Surrogate-model predictions

crystal & functional & remark & W$_{sep}$ [J/m^2] \\
\hline
WSi$_2$(001) on VNi$_3$(001) & ML-r2SCAN+rVV10 & - & 4.66 \\
Cu$_3$Au(100) on Ra(100) & ML-r2SCAN+rVV10 & - & 1.57 \\
Cmcm CaTi2O4(001) on Fm-3m NbC(100) & ML-r2SCAN+rVV10 & - & 1.41 \\
V$_3$Si(100) on SiO$_2$(100) (I-42d) & ML-r2SCAN+rVV10 & this method failed a lab check: work of separation & 2.43 \\
Ga$_2$AsP(112) [zincblende (110)] on GaAs(110) & ML-r2SCAN+rVV10 & - & 1.81 \\
cubic La(111) on BaPd(010) & ML-r2SCAN+rVV10 & - & 1.13 \\
Th$_2$N$_2$Te(101) on KF(100) & ML-r2SCAN+rVV10 & - & 0.69 \\
ScB$_2$(11-20) on BaWO$_4$(101) & ML-r2SCAN+rVV10 & this method failed a lab check: work of separation & 1.05 \\
Pnnm Pd2B(010) on I4/mmm Gd2BiO2(001) & ML-r2SCAN+rVV10 & - & 2.66 \\
P63/mmc Ru(10-10) on P212121 BeO2H2(011) & ML-r2SCAN+rVV10 & this method failed a lab check: work of separation & 0.83 \\
Sr$_2$Nb$_2$O$_7$(010) on KDyS$_2$(10-14) & ML-r2SCAN+rVV10 & - & 0.83 \\
HfGeO$_4$(001) on KBr(100) & ML-r2SCAN+rVV10 & - & 0.31 \\
MoC(11-20) on Ta$_5$B$_6$(010) & ML-r2SCAN+rVV10 & - & 4.79 \\
Pnma Pd3B(001) on Pnma La2TiO5(001) & ML-r2SCAN+rVV10 & this method failed a lab check: work of separation & 1.74 \\
PdAs$_2$(111) on MoP(0001) & ML-r2SCAN+rVV10 & - & 4.22 \\
Zr$_5$Te$_4$(100) on Hf$_5$Ge$_3$(10-10) & ML-r2SCAN+rVV10 & - & 1.66 \\